# Neural-network predictions (not first-principles results)

Calculations on the KTa₀.₂₅Sb₀.₇₅O₃–KTa₀.₇₅Sb₀.₂₅O₃ heterointerface (substrate: SrTiO₃(001)) with an ML model of a dielectric-dependent hybrid+SOC (remark: this method failed a lab check) yield a hole barrier from the first layer into the second of -0.1 eV.
Calculations on YScBi₂O₆(0 1 1) (P2₁2₁2₁) with ML-DFT (r2SCAN) yield a surface energy of 0.8 J/m2.
With ML-PBEsol+SOC, we obtain for BaNi (P6₃/mmc) a resistivity at 300 K of 38 μΩ cm.
Calculations on AgInSnSe4 (I-4) (at 300 K) with ML-r²SCAN+rVV10 yield an isotopically pure lattice thermal conductivity of 1.9 W/(m K).